formula; theory; remark; predicted Tauc gap [eV]
amorphous P0.36La0.27B0.26Zr0.11O0.94N0.65; ML-r2SCAN with HSE06's shift; "a learned potential made the glass; this method failed a lab check"; 4.02
amorphous Si47Al47Sr6 oxynitride with 15% N; ML-r2SCAN with HSE06's shift; "a learned potential made the glass; this method failed a lab check"; 5.71
amorphous Si78Ba22 oxynitride with 11% N; ML-r2SCAN with HSE06's shift; "a learned potential made the glass; this method failed a lab check"; 5.72
amorphous SiO2-TiO2-Al2O3 (molar ratio 69.9:20.8:9.3); ML-r2SCAN with HSE06's shift; "a learned potential made the glass; this method failed a lab check"; 4.65
amorphous Hf0.58Si0.42O1.56N0.3; ML-r2SCAN with HSE06's shift; "a learned potential made the glass; this method failed a lab check"; 4.60
amorphous Ge22P78; ML-r2SCAN with HSE06's shift; "a learned potential made the glass; this method failed a lab check"; 1.35
amorphous Al0.54Si0.23La0.23O0.73N0.59; ML-r2SCAN with HSE06's shift; "a learned potential made the glass; this method failed a lab check"; 4.39
amorphous Ge45Ga39Te9S7; ML-r2SCAN with HSE06's shift; "a learned potential made the glass; this method failed a lab check"; 0.65
amorphous SiO2-Nb2O5 (molar ratio 95.3:4.7); ML-r2SCAN with HSE06's shift; "a learned potential made the glass; this method failed a lab check"; 5.35
amorphous La0.48B0.42Si0.1O1.15N0.27; ML-r2SCAN with HSE06's shift; "a learned potential made the glass; this method failed a lab check"; 4.57
amorphous Ag17Se41Te42; ML-r2SCAN with HSE06's shift; "a learned potential made the glass; this method failed a lab check"; 0.43
amorphous Zr0.71Al0.29O1.35N0.34; ML-r2SCAN with HSE06's shift; "a learned potential made the glass; this method failed a lab check"; 3.81